Estimates, from a fitted model

Columns: ML-estimated low-frequency dielectric constant; ML-estimated Debye temperature [kelvins]
CrGdNa₆O₆: 10.1, 430
Se₇Si₂Sr₂Zn: 9.6, 230
GaO₁₄Ta₃Yb₂Zr: 24.1, 440
MgNi₃O₄: 10.4, 660
Cr0.6Ir0.4O2 [P42/mnm]: 19.2, 570
AlGdS₃: 17.7, 320
Cs2S2O7: 5.6, 190
Cl₄O₁₂PdZn: 5.2, 250
MgO₆TaV: 16.7, 470
FeLuO₂₁S₃Y₆: 11.1, 430
NbO₆PrSr₂: 32.6, 410
La₂O₁₁Rb₂Ru₂Sb₂: 16.6, 370
Li3.12V0.1P0.9O4: 6.4, 650
Y₀.₁Mn₀.₀₀₇NbV₀.₀₀₆Bi₀.₉O₄.₀₂₂: 57, 350
FeLaO6Pr2: 28.4, 400
S₃Se₆Ta₂: 11.1, 180
O₄SnZr: 17.4, 550
Ba₂H₆MgO₉W: 9.8, 330
GdGe₂O₇Tl₃: 17.9, 230
Sr2TbNbNi0.0144Ce0.0036O6.036: 28.5, 450
Ca₄GdO₁₀Sb₃: 11.7, 330
PbSe₀.₈Te₀.₂: 314, 170
trigonal Cu₃MgNb₂O₉ [P3̄m1]: 15.0, 430
monoclinic antimony pentabromide [P2₁/c]: 5.9, 110
AsHg₂P₃: 18.0, 220
EuTiBiO6: 25.9, 380
B₂FeS₄: 10.0, 430
AgTa₀.₄Nb₀.₆O₃: 390, 370
Li₉NSe₃: 10.4, 440
HfMgO₈Ta₂: 22.0, 460
CdN₂: 10.9, 290
DyNbO₆Si: 17.6, 500